According to ML-r²SCAN, ScMg₃In₄ [I4/mmm] has an imaginary part of the dielectric constant due to interband transitions at 1 eV of 50.3.

At the ML-r²SCAN level, Yb4Fe6Al23 [C2/m] shows an imaginary part of the dielectric constant due to interband transitions at 1 eV of 35.0.

At the ML-r²SCAN level, CaZnPd2Ge2 [P-3m1] shows an imaginary part of the dielectric constant due to interband transitions at 1 eV of 19.7.

At the ML-r²SCAN level, Ba₃Zn₄Co₂ [C2/m] shows an imaginary part of the dielectric constant due to interband transitions at 1 eV of 30.5.

According to ML-r²SCAN, Sr₁₇Ca₆Zn [P4/mmm] has an imaginary part of the dielectric constant due to interband transitions at 1 eV of 21.5.

At the ML-r²SCAN level, Cr₃Cu₃Ni₆Sb₄As₈ [P3̄m1] shows an imaginary part of the dielectric constant due to interband transitions at 1 eV of 38.8.

According to ML-r²SCAN, Sc2Ga5CuHg2 [Fdd2] has an imaginary part of the dielectric constant due to interband transitions at 1 eV of 51.0.

According to ML-r²SCAN, LaPtZn₆ [P4/mmm] has an imaginary part of the dielectric constant due to interband transitions at 1 eV of 46.3.

At the ML-r²SCAN level, SrMoNiSb2 [I-4m2] shows an imaginary part of the dielectric constant due to interband transitions at 1 eV of 17.8.

At the ML-r²SCAN+rVV10 level, Ho5Co3Ni2 [P-3m1] shows an imaginary part of the dielectric constant due to interband transitions at 1 eV of 32.1.

At the ML-r²SCAN level, YVCu₁₀ [Pmmm] shows an imaginary part of the dielectric constant due to interband transitions at 1 eV of 42.8.

At the ML-r²SCAN level, Ti₂MoNb [P4/mmm] shows an imaginary part of the dielectric constant due to interband transitions at 1 eV of 35.7.

At the ML-r²SCAN level, Y₃Cu₄Zn₄ [Immm] shows an imaginary part of the dielectric constant due to interband transitions at 1 eV of 38.8.

At the ML-r²SCAN level, Ta2CoB6 [Pbam] shows an imaginary part of the dielectric constant due to interband transitions at 1 eV of 42.7.

According to ML-r²SCAN, LaMnIrGe2 [I-4m2] has an imaginary part of the dielectric constant due to interband transitions at 1 eV of 26.5.

At the ML-r²SCAN level, La2Cu4ZrMg3 [P-4m2] shows an imaginary part of the dielectric constant due to interband transitions at 1 eV of 39.6.

At the ML-r²SCAN level, Ni5Co5Ga2 [C2/m] shows an imaginary part of the dielectric constant due to interband transitions at 1 eV of 41.9.

At the ML-r²SCAN level, Y₇C₂Sb₃ [Cmmm] shows an imaginary part of the dielectric constant due to interband transitions at 1 eV of 18.2.

At the ML-r²SCAN level, BaYV2P2 [P-3m1] shows an imaginary part of the dielectric constant due to interband transitions at 1 eV of 19.6.

According to ML-r²SCAN, La2Ir5SnB2 [P4/mbm] has an imaginary part of the dielectric constant due to interband transitions at 1 eV of 25.5.

At the ML-r²SCAN level, Sc₂Mg₄NiFe [Amm2] shows an imaginary part of the dielectric constant due to interband transitions at 1 eV of 34.9.

At the ML-r²SCAN level, MgPd₄PtSb [P4/mmm] shows an imaginary part of the dielectric constant due to interband transitions at 1 eV of 38.6.

At the ML-r²SCAN level, CaYInPd [P6̄2m] shows an imaginary part of the dielectric constant due to interband transitions at 1 eV of 28.1.

According to ML-r²SCAN, MgNb₂Zn₇GaNi₂ [Pm] has an imaginary part of the dielectric constant due to interband transitions at 1 eV of 34.5.